Estimated by a model fitted to DFT

Na (110) on a SrF2 (111) substrate
functional: ML-predicted r²SCAN+rVV10
remark: this method failed a lab check: work of separation
work of separation W_sep: 0.3 J m-2

Ge (110) on a KNO3 (11-20) substrate
functional: ML-predicted r²SCAN+rVV10
work of separation W_sep: 0.3 J m-2

ZrRh3 (111) on a NbGe2 (10-10) substrate
functional: ML-predicted r²SCAN+rVV10
work of separation W_sep: 3.8 J m-2

HfO2 (010) [Pbca] on a BeS (110) substrate
functional: ML-predicted r²SCAN+rVV10
work of separation W_sep: 0.8 J m-2

P-6m2 LiPd(10-10) on Pnma CaZrO3(001)
functional: ML-predicted r²SCAN+rVV10
remark: this method failed a lab check: work of separation
work of separation W_sep: 1.4 J m-2

YNi2 (110) on a K2S3 (100) substrate
functional: ML-predicted r²SCAN+rVV10
remark: this method failed a lab check: work of separation
work of separation W_sep: 2.8 J m-2

Cu3Au(111) on TiB(210) (FeB structure)
functional: ML-predicted r²SCAN+rVV10
remark: this method has passed no lab check, and failed one on pairs that react
work of separation W_sep: 3.5 J m-2

Cmcm DyCl3(021) on R-3m YOF(0001)
functional: ML-predicted r²SCAN+rVV10
work of separation W_sep: 0.3 J m-2